Machine-learning estimates for materials that may not exist (not calculations)

We ran ML-r2SCAN with hybrid band edges on a-Ge0.9Si0.1O2/GaN (remark: a learned potential made the glass; this method failed a lab check) and found that its conduction band offset (CBO, Ge0.9Si0.1O2 minus GaN) is 1.14 eV.
We ran ML-r2SCAN with hybrid band edges on a-Pr0.6Si0.4O1.7/4H-SiC (remark: a learned potential made the glass; this method failed a lab check; 4f levels left out) and found that its conduction band offset (CBO, Pr0.6Si0.4O1.7 minus 4H-SiC) is 1.37 eV.
When amorphous Nd0.6Hf0.4O1.7 on 4H-SiC is calculated with ML-r2SCAN with hybrid band edges (remark: a learned potential made the glass; this method failed a lab check; 4f levels left out), the conduction band offset (CBO, Nd0.6Hf0.4O1.7 minus 4H-SiC) is 0.30 eV.
We ran ML-r2SCAN with hybrid band edges on amorphous Nb2Ti2O9 on Si (remark: a learned potential made the glass; this method failed a lab check) and found that its conduction band offset (CBO, Nb2Ti2O9 minus Si) is 0.15 eV.